Q: What does ML-r²SCAN give for Mo in Pd at 450 K?
A: The ΔG$_{seg}$ at grain boundaries is -0.2 eV.

Q: What does ML-r²SCAN give for the monoclinic SnRb$_{2}$TeS$_{2}$(111) surface (C2/m)?
A: The energy of fluorine adsorption with the regularized-restored SCAN (r²SCAN) functional is 0.1 eV.

Q: What does ML-HSE06 with spin-orbit coupling where it matters, over all directions give for BaSiTeS6 (Cm)?
A: The CBM effective mass is 1.1 m0.

Q: What does ML-r2SCAN+rVV10 give for triclinic Te$_{3}$H$_{5}$N$_{5}$O$_{6}$ (P-1)?
A: The effective mass of a hole (m*$_{h}$) is 3 m0.

Q: What does ML-PBEsol + SOC give for LiTi10Co3SiSn8 (P6/mmm)?
A: The bulk resistivity at room temperature is 131 uOhm cm.

Task: estimate the ML-r²SCAN result for the (100) facet of PrPdMg2 (Cmcm, No. 63).
Answer: surface energy per unit area 1.1 J m⁻²

Task: estimate the ML-r²SCAN result for the ilmenite-type calcium stannate(0001) surface (from the bulk band edges).
Answer: IP 4.5 eV

Q: What does ML-r2SCAN+rVV10 give for cubic ErNaCs$_{2}$Cl$_{6}$ (Fm-3m) (remark: 4f levels left out)?
A: The estimated band gap E$_{g}$ is 5.9 eV.

Q: What does ML-r²SCAN give for the (11-20) surface of VBN2 (R3m)?
A: The surface energy per unit area is 2.4 J m⁻².

Q: What does ML-r²SCAN give for Fe2PdGe (P63/mcm)?
A: The estimated band gap E$_{g}$ is 0.0 eV.

Task: estimate the ML-r²SCAN result for Cu2ZnGeSeS3 (P1) (at 300 K).
Answer: isotopically pure lattice thermal conductivity 7 W/m·K

Q: What does ML-r2SCAN+U give for triclinic TiRb$_{3}$F$_{6}$ (P-1)?
A: The estimated band gap E$_{g}$ is 2.0 eV.